Estimated by a model fitted to DFT

When P42/mnm GeO2(100) on Pnma YF3(010) is calculated with estimated r2SCAN+rVV10, the separation work is 0.4 J/m2.

We ran estimated r2SCAN+rVV10 on a Ti3O (10-10)/trigonal SiO2 (10-10) stack (remark: this method failed a lab check: work of separation) and found that its separation work is 3.9 J/m2.

When a β-W (100)/AgBr (100) stack is calculated with estimated r2SCAN+rVV10 (remark: this method failed a lab check: work of separation), the separation work is 2.1 J/m2.

When K(110) on ZrO2(210) (polar orthorhombic hafnia structure) is calculated with estimated r2SCAN+rVV10 (remark: this method failed a lab check: a work of adhesion's change between two substrates), the ideal work of separation (W_sep) is 0.8 J/m2.